Q: What does ML-r2SCAN give for monoclinic Zr4TaMnNiP3 (space group Pm)?
A: The ρλ product along the least favorable axis is 55 ×10⁻¹⁶ Ω m².